Estimates for ideal, clean interfaces

| crystal | functional | remark | ideal work of separation [J/m²] |
|---|---|---|---|
| tetragonal CaMoO4 (101) with a cubic BeS (110) overlayer | ML-predicted r²SCAN+rVV10 | - | 0.77 |
| cubic Rb2Se (111) with a trigonal Ti6O (0001) overlayer | ML-predicted r²SCAN+rVV10 | this method failed a lab check: work of separation | 0.72 |
| I-42d CdGeAs2(101) on P63/mmc MoSe2(0001) | ML-predicted r²SCAN+rVV10 | - | 0.25 |
| P213 FeSi(110) on I-42m Cu2CdSiTe4(103) | ML-predicted r²SCAN+rVV10 | - | 1.39 |
| tetragonal Cu2ZnSnSe4 (100) with a cubic NaCl (110) overlayer | ML-predicted r²SCAN+rVV10 | - | 0.3 |
| Pnma FeB(110) on C2/m Nb6C5(11-1) | ML-predicted r²SCAN+rVV10 | - | 3.62 |
| Pm-3m TbZn(110) on P63/mmc Pt2Si3(0001) | ML-predicted r²SCAN+rVV10 | - | 2.92 |
| P42/mnm IrO2(100) on Fm-3m Cu(100) | ML-predicted r²SCAN+rVV10 | - | 2.58 |